Estimates, from a fitted model

# ML-estimated lattice constant c [ångströms]
Y₀.₇Yb₀.₃PO₄ (#141) 6.58
Pt₅F₉ (#166) 8.55
Ce₂RhIn₂Ag₆ (#123) 6.81
Si0.4Sn0.6 (I41/amd) 12.37
La₂CaMg₂Si₄O₁₄ (#121) 9.71
CaTi₄MgNiZnO₁₂ (#148) 14.26
BRuSb (P-62m) 4.565
FePtH12O6F6 (R-3) 11.51
NbISi (#189) 9.91
RbDyS₁.₉₈O₀.₀₂ (#166) 25.01
ReBr₄N (#79) 7.20
ErCu7.12Ga4.88 (I4/mmm) 7.89
Ce₁₅.₇Ta₀.₆Mg₁₃.₅₆Co₅₄.₂₄Cu₁₅.₉ (#191) 6.20
Tb₂ZnGe₂ (#127) 4.287
CeSnIr₀.₉₄Rh₀.₀₆ (#189) 4.587
K₃Sr₃GaAs₄ (#186) 8.63
Sr₂Cr₃(PS)₂ (#139) 15.38
Ta3Mg2Pt2O10 (I4/mmm) 11.81
NaNb₄HO₅ (#123) 8.35
Co₂SiBi₂O₇ (#113) 4.959
Na2Ti2O3 (R-3m) 17.70
Ca₃Nb₂O₈ (#88) 15.82
Te₀.₀₃HgS₀.₉₇ (#152) 9.81
Sm₃MoO₆Cl₃ (#176) 5.42
Ca3Ag2Sb7 (R-3m) 17.90
Mn₀.₁₂GePd₁.₈₈ (#189) 4.483
SrCu₂Se₂ (#139) 9.21
Nd(HSe)₃ (#176) 5.78
BaMnF₆ (#166) 7.42
Cd0.997Mn0.003GeAs2 (I-42d) 11.56
Gd₂FeCoS₆ (#167) 11.64
Ba₂₈PH₁₆Se₄F₆ (#114) 10.41